Estimates from a network trained on simulations for materials that may not exist

When Ca2Cr2NbO12Y [I4_1/a, #88] (T/K = 300) is calculated with ML-r²SCAN, the monoisotopic lattice thermal conductivity is 2.27 W/(m K).
When a-SiYBOxNy (Si:Y:B = 46:41:13, O:N = 51:49) is calculated with ML-r2SCAN+rVV10 (remark: a learned potential made the glass), the mass density ρ_m is 3.90 g/cm³.
When an interstitial Zn atom in BaO4W [I4_1/a, #88] (in the growth limit that most favours this defect) is calculated with ML-r2SCAN with HSE06 band edges (remark: further charges may be stable), the formation energy ΔE_f with the Fermi level at the center of the bandgap is 1.36 eV.
We ran ML-r²SCAN on AuPd2In2 [P21/m] and found that its electron-phonon resistivity at 300 K is 11.3 uOhm cm.